Surrogate-model predictions

orthorhombic BaPd(010) grown on tetragonal YSi<sub>2</sub>(001) by ML-estimated r2SCAN+rVV10 -> work of separation 1.37 J/m²
hexagonal LaZn<sub>5</sub>(10-10) grown on monoclinic NbAs<sub>2</sub>(20-1) by ML-estimated r2SCAN+rVV10 -> work of separation 2.61 J/m²
tetragonal CoPt(100) grown on hexagonal Ti<sub>2</sub>AlC(0001) by ML-estimated r2SCAN+rVV10 -> work of separation 5.24 J/m²
orthorhombic Cu<sub>2</sub>SnTe<sub>3</sub>(010) grown on hexagonal Nb<sub>3</sub>S<sub>4</sub>(10-10) by ML-estimated r2SCAN+rVV10 -> work of separation 1.2 J/m²
tetragonal Ti<sub>5</sub>Te<sub>4</sub>(110) grown on tetragonal NbPd<sub>3</sub>(101) by ML-estimated r2SCAN+rVV10 -> work of separation 2.2 J/m²
Cmcm ZrSi(010) on I-42d AgAlTe2(110) by ML-estimated r2SCAN+rVV10 (remark: this method failed a lab check: work of separation) -> work of separation 0.79 J/m²
cubic NbO(100) grown on cubic K<sub>2</sub>PdCl<sub>6</sub>(100) by ML-estimated r2SCAN+rVV10 (remark: this method failed a lab check: work of separation) -> work of separation 2.02 J/m²
Fm-3m Ir(100) on Pnnm Pd2B(101) by ML-estimated r2SCAN+rVV10 -> work of separation 4.59 J/m²